Machine-learning estimates, not calculations

γ′-Cu3Al(100) on a cubic TiRu(110) substrate
functional: ML-estimated r2SCAN+rVV10
work of interfacial separation: 3.99 J/m^2